| formula | symmetry | system | functional | remark | result |
|---|---|---|---|---|---|
| Al2SiO5(001) covered by Pd(001) | - | - | ML-r2SCAN+rVV10 with HSE06 band edges | - | n-type Schottky barrier 4.09 eV |
| amorphous SiO2/HfO2 interface modified by an oxide layer of 75 at.% Mg and 25 at.% Na on a cation basis | - | - | ML-DFT (r2SCAN) | a learned potential made the glass; this method failed a lab check; the HfO2 is largely crystalline | threshold voltage shift -0.754 V |
| CaSc2Si2 | Cmmm, no. 65 | - | ML-DFT (r2SCAN) | - | elastic shear modulus 47.8 GPa |
| film of Pt2Si(100) [I4/mmm] on Sr2PdO3(001) [Immm] | - | - | ML-r2SCAN+rVV10 | this method failed a lab check | work of interfacial separation 1.03 J m-2 |
| YB2(11-20) [P6/mmm]/Al4CO4(110) [Cmc2_1] interface | - | - | ML-r2SCAN+rVV10 with HSE06 band edges | this method failed a lab check | n-type Schottky barrier 1.82 eV |
| ML MoSe2 on a Zn(0001) electrode | - | - | ML-r2SCAN+rVV10 | - | ideal work of separation (unrelaxed) 0.46 J m-2 |
| amorphous Ni38Si36Sn26 oxide | - | - | ML-r2SCAN+rVV10 | a learned potential made the glass | E_form -2.20 eV atom⁻¹ |
| amorphous Y0.9Nb0.1O1.6 on SiGe | - | - | ML-r2SCAN with hybrid band edges | a learned potential made the glass; this method failed a lab check | conduction band offset (Y0.9Nb0.1O1.6 relative to SiGe) 1.80 eV |
| Ca3Y3Ti4N8 | C2/m, no. 12 | - | ML-DFT (r2SCAN) | - | elastic shear modulus 84 GPa |
| Mg2Cd2TeS3 | C2, no. 5 | - | ML-r2SCAN+rVV10 | - | direction-averaged phonon thermal conductivity of the isotopically pure crystal at room temperature from the Boltzmann transport equation with r2SCAN 4.9 W/mK |
| Ac6In3BiO16 | R-3, no. 148 | - | ML-HSE06, on the structure from r2SCAN | - | ε∞ 4.21 |
| RuAl3Ge2 | Pbcn, no. 60 | pair of Al_Ge and Ge_Al antisite defects, charge: 0 | ML-DFT (r2SCAN) | - | swap energy ΔE_swap for two nearby atoms 0.47 eV |
| ScCrSi | Pnma, no. 62 | - | ML-DFT (r2SCAN) | - | predicted band gap 0.00 eV |
| SiS2 | I-42d | In on S's site | ML-r2SCAN with HSE06 band edges | further charges may be stable | E(0/−) - E_VBM 2.85 eV |
| tin indium silicon oxide glass (Sn0.71In0.24Si0.05O1.88) | - | - | ML-r2SCAN with HSE06's shift | a learned potential made the glass; this method failed a lab check | predicted optical gap E_opt from Tauc extrapolation 2.26 eV |
| Zr4Pd4PtRh7 | P-31m, no. 162 | - | ML-DFT (r2SCAN) | - | bulk modulus B0 212 GPa |
| TaAl3 on β-Ga2O3(100) | - | - | ML-r2SCAN with HSE06 band edges | this method failed a lab check | n-type Schottky barrier -0.03 eV |
| K3Ce3ThSe8 (010) | Pm, no. 6 | from the bulk band edges | ML-hybrid DFT (HSE06) | - | VBM depth below vacuum 4.49 eV |
| Ca5AlSi2N7 (112) | P4/mmm, no. 123 | from the bulk band edges | ML-DFT (r2SCAN) | - | VBM depth below vacuum 2.54 eV |
| ordered Sn0.25Ge0.75O2 (0001) | P3_221, no. 154 | - | ML-r2SCAN+rVV10 | - | VBM depth below vacuum 8.43 eV |
| Y3Ga3Sb13Rh4 | F-43m, no. 216 | - | ML-r2SCAN+rVV10 | - | enthalpy of formation -0.53 eV atom⁻¹ |
| TiTaSnC | P-6m2, no. 187 | - | ML-DFT (r2SCAN) | - | bulk modulus B0 165 GPa |
| Si/MgS heterojunction (substrate: GaAs(110)) | - | - | ML-HSE06 + SOC | this method failed a lab check | band offset VBM(Si) − VBM(MgS) 2.38 eV |
| amorphous Si40P38Ga22 oxide | - | - | ML-r2SCAN+rVV10 | a learned potential made the glass | volumetric mass density 2.69 g/cm^3 |
| K2Cu(FeO3)2·4H2O | P2_1/c, no. 14 | - | ML-r2SCAN+U+rVV10 | - | me* 15.8 mₑ |
| C15H13NO | Cc, no. 9 | - | ML-DFT (r2SCAN) | - | me* 5.9 mₑ |
| BaSn2O3 | C2/c | Rb on Ba's site | ML-hybrid DFT (HSE06) | further charges may be stable | E(0/−) - E_VBM 0.01 eV |
| CaSc4O7 | Pmn21 | - | ML-DFT (r2SCAN) | - | ε∞ 4.22 |
| YAgTe2 | P3m1, no. 156 | native Ag interstitial | ML-r2SCAN+rVV10 with HSE06 band edges | further charges may be stable | E(+/0) - E_VBM 1.55 eV |
| LaGa2 on SiGe(110) | - | - | ML-DFT (r2SCAN) | - | γ_int 0.49 J m-2 |
| Na(100) [Im-3m]/Ag3PS4(010) [Pmn2_1] interface, lattice match 2 | - | - | ML-r2SCAN+rVV10 with HSE06 band edges | this method failed a lab check | n-type Schottky barrier 0.49 eV |
| ML PbI2 on a Mo(110) electrode | - | - | ML-r2SCAN+rVV10 with HSE06 band edges | this method failed a lab check | n-type Schottky barrier 1.05 eV |